A fitted model's guesses for possibly hypothetical materials.

Cu1 La2 Se1 Si1 in P63/mmc by ML-r2SCAN -> second-order elastic constant C33 113 GPa
F10 Mg2 Mn1 Ni1 in P-1 by ML-r2SCAN+U -> second-order elastic constant C33 122 GPa
Th5Al2Ga4P3Ir in P1 by ML-r2SCAN -> second-order elastic constant C33 171 GPa
Ba2 In1 S5 Sn1 in Cmc21 by ML-r2SCAN+rVV10 -> second-order elastic constant C33 58 GPa